Calculated results with some random noise added

* sinoite (disilicon dinitride oxide), Al_Si–V_N center: approximate HSE06 (remark: Al_Si–v_N(+2) can rearrange into a lower defect; Al_Si–v_N can rearrange into a lower defect) E_CBM - E(2+/0) 4.95 eV
* C (carbon) (Fd-3m), Mg_C–V_C center: approximate HSE06 E_CBM - E(-/2-) 2.43 eV